Estimated by a model fitted to DFT

Crystal & System & Functional & Pair binding energy for a Fermi level at mid-gap [eV] \\
\hline
monoclinic HfO2 & complex of an In atom occupying a Hf site and Na replacing a Hf atom & surrogate HSE06 & -0.53 \\